Surrogate-model predictions

| crystal | space group | case | functional | migration barrier [eV] |
|---|---|---|---|---|
| ZnS | F-43m | interstitial platinum diffusion, zinc-blende, charge +2 | ML-predicted HSE06 | 1.02 |
| zinc-blende AlAs | - | interstitial Mo in the +2 charge state | ML-estimated HSE06 | 1.45 |